Rough figures, taken from calculations and perturbed at random

Q: What does approximate HSE06 give for the V_O–Sc_Hf complex in HZO [Pc, No. 7] (an ordered alloy)?
A: The binding energy (positive if they attract) (Sc_Hf(-1) + v_O(-2) → Sc_Hf–v_O(-3)) is -0.65 eV.

Task: estimate the approximate HSE06 result for the Zr_Hf–Al_Hf complex in hafnium oxide [Pca2₁, No. 29].
Answer: binding energy (positive if they attract) (Al_Hf(-1) + Zr_Hf(0) → Al_Hf–Zr_Hf(-1)) 0.06 eV

Q: What does approximate HSE06 give for F on O's site next to interstitial O in α-Al2O3 [R-3c] (remark: the host may rearrange around F_O–O_i(+1); F_O–O_i(-1) has rearranged away from the named sites)?
A: The transition level above valence band (+1/-1) is 2.39 eV.

Q: What does approximate HSE06 give for the Niᵢ–As_Si complex in silicon-I (remark: As_Si–Ni_i(0) is lower with its parts further apart)?
A: The binding energy (positive if they attract) (between neutral defects) is -0.24 eV.